These calculated values have been blurred a little, so none is exact.

Property: ΔEv (PtTeSe relative to Mo0.5W0.5Te2); system: the Mo0.5W0.5Te2/PtTeSe vdW heterojunction (remark: this method failed a lab check: barrier for holes); approximate r2SCAN+rVV10 with HSE06 band edges value: -0.7 eV.
Approximate r2SCAN puts the metastable double acceptor level (2−/1−) above Ev for a defect pair of lanthanum substituting for hafnium and the oxygen vacancy (LaHf–VO) in polar orthorhombic HfO2 (Pca21, #29) at 4.67 eV.
The approximate HSE06 functional places the barrier to migration along the (0 0 1) plane for hafnium diffusing interstitially in wurtzite BeO (2+ charge state) at 2.1 eV.
Using approximate r2SCAN+rVV10 with HSE06 band edges, we find that the ΔEc (Ar relative to AlF3) for a cubic Ar(111)/rhombohedral AlF3(0001) heterostructure is 1.6 eV.
In approximate r2SCAN with HSE06 band edges, the hole injection barrier associated with YH2 on ZnO(0001) (remark: this method failed its lab check) is 3.23 eV.
According to approximate r2SCAN, the binding energy ((As(Si)-F(O))[2−] formed from As(Si)[1−] + F(O)[1−], positive means attraction) for a defect pair of arsenic substituting for silicon and fluorine substituting for oxygen (AsSi–FO) in α-quartz SiO2 equals 1.01 eV.
For the binding energy (neutral pair from neutral constituents, positive means attraction) for Be on In's site next to S on P's site in zinc-blende InP (F-43m), the approximate HSE06 value is about 1.42 eV.
For a system consisting of I solute in Ru at 450 K, the approximate r2SCAN lowest site segregation energy ΔE_seg is about -2.0 eV.
With the approximate HSE06 + SOC functional, the ΔEc (Hg0.1875Mg0.8125Te relative to Hg0.5Mg0.5Te) for HgMgTe (Hg fraction 0.5)/HgMgTe (Hg fraction 0.1875), (001) orientation, at the in-plane lattice constant of CdTe works out to 0.16 eV.
As for C for Ge in plane 2 (site 5, with 3 Ge and 1 Si as neighbours) at a contact of amorphous Ti0.50(Si,Ge)0.50 on Si0.5Ge0.5, wide sample 9, the ΔSBH for electrons with approximate r2SCAN (Ansatz, unrelaxed) comes out at -0.07 eV.
Going by approximate r2SCAN, the ΔE (interstitial in In0.25Ga0.75N interior minus main interface site) for Cl_i at the In0.25Ga0.75N/GaN(0001) heterointerface (2.85 × 10¹⁴ atoms per square centimeter) should be about 0.32 eV.
For a system consisting of an interfacial Bi_Ge or Bi_Si defect in the Ge/Si(110) heterostructure (0.8 × 10¹⁴ atoms per square centimeter), the approximate r2SCAN interfacial segregation energy (Ge bulk reference) is 0.02 eV.
Checked the approximate HSE06 impurity segregation energy (interface minus bulk Al0.5Ga0.5As) for the Se-on-As substitutional defect at the interface of Al0.5Ga0.5As on (001)-oriented GaAs (1.56 × 10¹⁴ atoms per square centimeter) and got 0.0 eV.
The table lists the approximate r2SCAN maximum saddle-point energy of jumps in which the solute moves for V(Co)-mediated Ta(Co) diffusion in fluorite-type CoSi2 as 2.5 eV.
